Output of a DFT surrogate.

We ran ML-r2SCAN on SrScGaGeO6 (P21/c) and found that its effective mass of electrons is 0.47 m_0.

We ran ML-r2SCAN on LiTlSrF6 (P-31c, no. 163) and found that its effective mass of electrons is 0.93 m_0.

When Tl4I3F (Immm, no. 71) is calculated with ML-r2SCAN+rVV10, the effective mass of electrons is 0.34 m_0.

When WOBr4 (P41) is calculated with ML-r2SCAN+rVV10, the effective mass of electrons is 1.86 m_0.

When NiPtS2ClF (P2, no. 3) is calculated with ML-r2SCAN+rVV10, the effective mass of electrons is 1.16 m_0.

When Ba5Al6O14 (P2_1/c, no. 14) is calculated with ML-HSE06 with spin-orbit coupling where it matters, over all directions, the effective mass of electrons is 0.46 m_0.

We ran ML-r2SCAN+rVV10 on Y2SnSe4 (Fd-3m) and found that its effective mass of electrons is 0.62 m_0.

When Si26H34N4 (P-1, no. 2) is calculated with ML-r2SCAN+rVV10, the effective mass of electrons is 1.93 m_0.

We ran ML-r2SCAN on InSbTe (Pnma, no. 62) and found that its effective mass of electrons is 0.209 m_0.

When K2Mo2O5(SeO3)2 (Pnma) is calculated with ML-r2SCAN, the effective mass of electrons is 5.7 m_0.

When Ca3CdBr8 (Pnnm, no. 58) is calculated with ML-r2SCAN+rVV10, the effective mass of electrons is 0.51 m_0.

We ran ML-r2SCAN on Fr2AgF4 (Cmce, no. 64) and found that its effective mass of electrons is 2.8 m_0.

We ran ML-r2SCAN+rVV10 on C8H10FNO3 (Cm, no. 8) and found that its effective mass of electrons is 5.9 m_0.

When Pt15Sc16RhO56 (R-3m, no. 166) is calculated with ML-r2SCAN, the effective mass of electrons is 11.3 m_0.

We ran ML-r2SCAN+rVV10 on C13H11Cl2N3O3 (P2_1, no. 4) and found that its effective mass of electrons is 9.4 m_0.

When BaGd2Te4 (Pnma, no. 62) is calculated with ML-r2SCAN+rVV10, the effective mass of electrons is 0.47 m_0.

When KAgCoO3 (C2/c) is calculated with ML-r2SCAN+U, the effective mass of electrons is 3.0 m_0.

We ran ML-r2SCAN on AgScSnS4 (Imma) and found that its effective mass of electrons is 0.218 m_0.

We ran ML-r2SCAN+U on Ca4NbV6FeO23 (P-1, no. 2) and found that its effective mass of electrons is 13.1 m_0.

We ran ML-r2SCAN+rVV10 on RbNpTe2 (R-3m, no. 166) and found that its effective mass of electrons is 0.44 m_0.

We ran ML-r2SCAN on CdAsH (Pmc21) and found that its effective mass of electrons is 0.136 m_0.

When As2S3 (P-1, no. 2) is calculated with ML-r2SCAN+rVV10, the effective mass of electrons is 0.92 m_0.

When Se7H12Bi6 (P-1, no. 2) is calculated with ML-r2SCAN+rVV10, the effective mass of electrons is 0.39 m_0.

We ran ML-r2SCAN+rVV10 on Te15H14O4 (P-1, no. 2) and found that its effective mass of electrons is 0.66 m_0.